## Ag4HgBr6 (space group P4/mnc)
ML-r²SCAN+U shifted to the HSE06 gap results
direct absorption at 589 nm: 0.1 per μm

## C2H8B2F6BaNO (space group #63)
ML-r²SCAN+rVV10 shifted to the HSE06 gap results
direct absorption at 589 nm: 0.0 per μm

## BaK2S2TeZn3 (space group #109)
ML-r²SCAN+rVV10 shifted to the HSE06 gap results
direct absorption at 589 nm: 1.8 per μm

## CaAsO2F (space group P21/m)
ML-r²SCAN shifted to the HSE06 gap results
direct absorption at 589 nm: 0.0 per μm

## BaGe2As2 (space group P42mc)
ML-r²SCAN shifted to the HSE06 gap results
direct absorption at 589 nm: 18.2 per μm

## CsYMnTe3 (space group Cmcm)
ML-r²SCAN+rVV10 shifted to the HSE06 gap results
direct absorption at 589 nm: 0.0 per μm

## Ac2O6RhSb (space group #71)
ML-r²SCAN shifted to the HSE06 gap results
direct absorption at 589 nm: 1.2 per μm

## BaMnBi (space group P4/nmm)
ML-r²SCAN+rVV10 shifted to the HSE06 gap results
direct absorption at 589 nm: 27.6 per μm

## BrMnO2Sr (space group #63)
ML-r²SCAN+U shifted to the HSE06 gap results
direct absorption at 589 nm: 0.0 per μm

## CoRbRhS3 (space group #11)
ML-r²SCAN shifted to the HSE06 gap results
direct absorption at 589 nm: 0.0 per μm

## LiSiSeS5 (space group P-1)
ML-r²SCAN+rVV10 shifted to the HSE06 gap results
direct absorption at 589 nm: 0.0 per μm

## Be6ZnCd25Te27S5 (space group Immm)
ML-r²SCAN shifted to the HSE06 gap results
direct absorption at 589 nm: 2.3 per μm

## CrLiO4Pd (space group #74)
ML-r²SCAN+U shifted to the HSE06 gap results
direct absorption at 589 nm: 0.0 per μm

## C38F32Cl4Si2 (space group P-1)
ML-r²SCAN+rVV10 shifted to the HSE06 gap results
direct absorption at 589 nm: 0.0 per μm

## N2Sr4Te (space group #63)
ML-r²SCAN shifted to the HSE06 gap results
direct absorption at 589 nm: 7.3 per μm

## ordered K0.5Na1.5VP2O8 (space group #13)
ML-r²SCAN+U shifted to the HSE06 gap results
direct absorption at 589 nm: 0.0 per μm

## F2OTi (space group #6)
ML-r²SCAN+rVV10 shifted to the HSE06 gap results
direct absorption at 589 nm: 0.0 per μm

## TiH10C8O12 (space group #2)
ML-r²SCAN+U+rVV10 shifted to the HSE06 gap results
direct absorption at 589 nm: 0.0 per μm

## Li4CoFeS4 (space group Cm)
ML-r²SCAN shifted to the HSE06 gap results
direct absorption at 589 nm: 0.3 per μm

## BiNbO4 (space group #125)
ML-r²SCAN shifted to the HSE06 gap results
direct absorption at 589 nm: 0.0 per μm

## Ni2O7Sr2TlY (space group #123)
ML-r²SCAN shifted to the HSE06 gap results
direct absorption at 589 nm: 0.2 per μm

## CaF8Li2Ti (space group #65)
ML-r²SCAN shifted to the HSE06 gap results
direct absorption at 589 nm: 0.0 per μm

## Gd4Ge3O12 (space group #220)
ML-r²SCAN shifted to the HSE06 gap results
direct absorption at 589 nm: 0.0 per μm

## Gd7InFeAu7O17 (space group P-3)
ML-r²SCAN shifted to the HSE06 gap results
direct absorption at 589 nm: 0.1 per μm

## BaBi10Ga2K2Nb8O40 (space group #2)
ML-r²SCAN shifted to the HSE06 gap + spin-orbit coupling results
direct absorption at 589 nm: 0.0 per μm

## Ag3SbSe3 (space group #161)
ML-r²SCAN shifted to the HSE06 gap results
direct absorption at 589 nm: 3.2 per μm

## AgBi3H2O24S6 (space group #2)
ML-r²SCAN shifted to the HSE06 gap + spin-orbit coupling results
direct absorption at 589 nm: 0.0 per μm

## ordered NbTl2Te0.25Se1.75N (space group #12)
ML-r²SCAN+rVV10 shifted to the HSE06 gap results
direct absorption at 589 nm: 4.8 per μm

## AuMgRbS2 (space group #67)
ML-r²SCAN+rVV10 shifted to the HSE06 gap results
direct absorption at 589 nm: 0.0 per μm

## Br4O12Ti (space group #85)
ML-r²SCAN+rVV10 shifted to the HSE06 gap results
direct absorption at 589 nm: 0.0 per μm

## K2S2Te (space group #36)
ML-r²SCAN+rVV10 shifted to the HSE06 gap results
direct absorption at 589 nm: 3.8 per μm

## O8PdSn3 (space group #65)
ML-r²SCAN+rVV10 shifted to the HSE06 gap results
direct absorption at 589 nm: 0.0 per μm